{"formula": "a-HfO2–LaPt interface, interfacial oxygen 4.5 nm⁻²", "xc": "ML-r2SCAN meta-GGA", "remark": "a learned potential made the glass; this method failed a lab check", "effective work function [eV]": 3.65}